# Surrogate-model predictions for known or invented materials

## In0.3125Al0.1875Ga0.5Sb/In0.0625Al0.9375Sb on GaSb(001)
ML-HSE06 + SOC results
remark: this method failed a lab check
valence-band edge of the first layer above that of the second layer: 0.40 eV

## Ge/Si0.375Ge0.5Sn0.125 on GaAs(110)
ML-HSE06 + SOC results
remark: this method failed a lab check
valence-band edge of the first layer above that of the second layer: 0.08 eV

## InₓGa₁₋ₓAs (x = 0.5)/In₀.₂₅Al₀.₇₅As₀.₈₇₅Sb₀.₁₂₅ heterojunction on a (001) In₀.₆₂₅Al₀.₃₇₅As substrate
ML-HSE06 + SOC results
remark: this method failed a lab check
valence-band edge of the first layer above that of the second layer: 0.19 eV

## In0.1875Al0.75Ga0.0625As/MgSe on InP(001)
ML-HSE06 + SOC results
remark: this method failed a lab check
valence-band edge of the first layer above that of the second layer: 1.66 eV

## AlₓGa₁₋ₓAs (x = 0.3125)/Al₀.₂₅Ga₀.₇₅As₀.₈₁₂₅Sb₀.₁₈₇₅ heterojunction on a (001) GaSb substrate
ML-HSE06 + SOC results
remark: this method failed a lab check
valence-band edge of the first layer above that of the second layer: -0.12 eV

## Al₀.₁₂₅Ga₀.₈₇₅As₀.₈₁₂₅Sb₀.₁₈₇₅/GaAs heterojunction on a (001) GaAs substrate
ML-HSE06 + SOC results
remark: this method failed a lab check
valence-band edge of the first layer above that of the second layer: 0.23 eV

## In₀.₃₁₂₅Al₀.₆₈₇₅As₀.₆₈₇₅P₀.₃₁₂₅/AlₓGa₁₋ₓAs (x = 0.5) heterojunction on a (001) In₀.₇₅Al₀.₂₅As substrate
ML-HSE06 + SOC results
remark: this method failed a lab check
valence-band edge of the first layer above that of the second layer: -0.25 eV

## GaAs₁₋ₓPₓ (x = 0.9375)/Si₀.₂₁₈₇₅Ge₀.₆₈₇₅Sn₀.₀₉₃₇₅ heterojunction on a (001) Ge substrate
ML-HSE06 + SOC results
remark: this method failed a lab check
valence-band edge of the first layer above that of the second layer: -0.73 eV